ML estimates for possibly hypothetical materials (not simulated directly):

Ag3MgSe8 (R-3) | ML-r²SCAN | TD: 213 K
Al₄SiSb₂S (No. 121) | ML-r²SCAN+rVV10 | TD: 358 K
ordered Zr₄As₀.₅Sb₂.₅ (No. 82) | ML-r²SCAN+rVV10 | TD: 318 K
SrHfS2 (P63/mmc) | ML-r²SCAN | TD: 357 K
HfMn₃As₂P₂ (No. 107) | ML-r²SCAN | TD: 381 K
Ti₃PtGa₅ (No. 189) | ML-r²SCAN | TD: 385 K
Y5Ir (C2/m) | ML-r²SCAN | TD: 234 K
Y₄FePt₁₂Rh (No. 164) | ML-r²SCAN | TD: 263 K
LaMgTeRhO₇ (No. 163) | ML-r²SCAN | TD: 451 K
La₈In₆HgRu₄ (No. 87) | ML-r²SCAN | TD: 189 K
TiRe₄Si (No. 65) | ML-r²SCAN | TD: 428 K
PtAu₅Si (No. 123) | ML-r²SCAN | TD: 161 K
Mg₁₀Al₁₂Ga₁₈P₅ (No. 187) | ML-r²SCAN | TD: 334 K
Sc₄Rh₇Sb₆ (No. 229) | ML-r²SCAN | TD: 334 K
La₆NiSn₂ (No. 225) | ML-r²SCAN | TD: 186 K
RhAuP (Pmc21) | ML-r²SCAN | TD: 241 K